Product: Be$_{2}$SiSe$_{4}$
ML-estimated transverse sound velocity: 2.62 km/s